Machine-learning estimates, not calculations

crystal & method & remark & result \\
\hline
Pm-3m FeRh(100) on P63/mmc Ti2GaN(0001) & surrogate r²SCAN+rVV10 & - & separation work 4.34 J/m² \\
Cmc21 Rb2S3(110) on P-6m2 GaSe(0001) & surrogate r²SCAN+rVV10 & - & separation work 0.23 J/m² \\
Ru$_{2}$B$_{3}$(10$\bar{1}$2) [P6$_{3}$/mmc]/Ti$_{2}$AlN(10$\bar{1}$0) [P6$_{3}$/mmc] & surrogate r²SCAN+rVV10 & - & separation work 3.9 J/m² \\
Sr(111) on BeO(10−10) (wurtzite structure) & surrogate r²SCAN+rVV10 & this method failed a lab check: a work of adhesion's change between two substrates & ideal work of separation (W$_{sep}$) 0.51 J/m² \\
MoB$_{2}$(10$\bar{1}$4)–NiAl(110) interface & surrogate r²SCAN+rVV10 & this method has passed no lab check, and failed one on pairs that react & ideal work of separation (W$_{sep}$) 3.23 J/m² \\
ZnGa$_{2}$O$_{4}$(100) [Fd$\bar{3}$m]/PtP$_{2}$(100) [Pa$\bar{3}$] & surrogate r²SCAN+rVV10 & - & separation work 2.51 J/m² \\
MoC(10$\bar{1}$0)–CuAu(101) interface & surrogate r²SCAN+rVV10 & this method has passed no lab check, and failed one on pairs that react & ideal work of separation (W$_{sep}$) 2.95 J/m² \\
SrGa$_{4}$(112) [I4/mmm]/TiTc(100) [Pm$\bar{3}$m] & surrogate r²SCAN+rVV10 & - & separation work 3.48 J/m² \\